These notes report only estimates from a machine-learned model of what the named methods would give, not calculations or measurements. Some random noise has been added.

According to ML-predicted r²SCAN+rVV10, the interfacial work of separation for an overlayer of Ag(001) on Sr-terminated SrHfO3(010) (orthorhombic perovskite structure) with Si at a dose of 7.5e14 cm^-2 at the buried interface (remark: this method failed a lab check: a work of adhesion's change between two substrates) equals about 1.49 J m⁻².
ML-predicted r²SCAN puts the work of separation after relaxation for a layer of Cu(111) on a substrate of YB6(111) (calcium hexaboride structure) with an amount of Al equivalent to 0.12 ML sandwiched between them (remark: not checked against measurements) at 1.5 J m⁻².
Evaluating the relaxed interfacial work of separation for Na(110) deposited over 1.78 ML of B on TiO2-terminated SrTiO3(001) (cubic perovskite structure) (remark: this method failed a lab check: a work of adhesion's change between two substrates) with ML-predicted r²SCAN+rVV10 gives 0.9 J m⁻².
With ML-predicted r²SCAN, the dopant segregation energy (best interface site relative to the semiconductor interior, negative if the interface is preferred) for the Na interstitial at the junction of Lu3Si5 and Ge(110) (remark: an idealized interface) is -0.9 eV.
For an extra O atom between lattice sites at the interface of EuSi2 on Si(110) (remark: an idealized interface), the ML-predicted r²SCAN interface segregation energy is -2.0 eV.
ML-predicted HSE predicts the pair binding energy for neutral defects (energy cost of separating the pair) for interstitial Cu next to interstitial Na in zinc-blende SiGe (F-43m, an ordered alloy) to be 0.6 eV.
In the ML-predicted r²SCAN description of a film of Cu(111) on ZrO2-terminated BaZrO3(001) (cubic perovskite structure) with 0.55 ML of Zr at the interface (remark: not checked against measurements), the impurity-modified work of separation is about 2.1 J m⁻².
The ML-predicted HSE functional places the pairing energy (neutral defects, positive = bound) for Al on Zr's site next to Ni on Zr's site in monoclinic ZrO2 (P21/c) at 0.8 eV.
Evaluating the binding energy E_b for neutral defects (positive if bound) for a cobalt–vacancy defect pair (Coᵢ–V(O)) in monoclinic zirconia with ML-predicted HSE gives 1.0 eV.
The interface segregation energy (referenced to the dopant inside the semiconductor, negative if the best interface site attracts it) that ML-predicted r²SCAN assigns to Ge on a host lattice site at the interface of ErBi on Si(111) (remark: an idealized interface) is -0.3 eV.
Checked the ML-predicted HSE binding energy (positive if they attract) (between neutral defects) for a Te–Zn defect pair (Te_C–Znᵢ) in zinc-blende SiC and got about -0.3 eV.
Result for the Pb(111)/NbB(010) (CrB structure) junction incorporating 1.4e15 C atoms per square centimetre (remark: this method has passed no lab check, and failed one on pairs that react), ML-predicted r²SCAN+rVV10 level, impurity-modified work of separation: 0.6 J m⁻².
In this work, the segregation energy for an interface between Ru2Si and Ge(110) containing N on a host lattice site (remark: an idealized interface) at the ML-predicted r²SCAN level is -1.7 eV.
With ML-predicted r²SCAN+rVV10, the relaxed separation work for the Al3Sc(111)-on-IrO2(110) (rutile structure) interface carrying N at a coverage of 0.50 ML (remark: this method has passed no lab check, and failed one on pairs that react) is 4.3 J m⁻².
Here the relaxed film-substrate work of separation for In(101)/LiF(001) (rock salt structure) with 7.2 Mg atoms per square nanometre between film and substrate (remark: this method failed a lab check: a work of adhesion's change between two substrates) is given by ML-predicted r²SCAN+rVV10 as 0.4 J m⁻².
Going by ML-predicted HSE, the binding energy E_b for neutral defects (energy cost of separating the pair) for a pair made of substitutional Ba and substitutional Sr in germanium should be 2.02 eV.
Within ML-predicted HSE, the pairing energy (neutral pair from neutral constituents, positive means attraction) for a Si substitutional on W complexed with a Ni substitutional on W in 2H-S2W (P6_3/mmc, #194) comes to 1.1 eV.
Estimated binding energy (positive if they attract) (between neutral defects) for a pair made of an indium-site vacancy and the nitrogen interstitial in CuAu-I ordered In₀.₅Ga₀.₅As (ordered mixed crystal) (ML-predicted HSE): 1.9 eV.
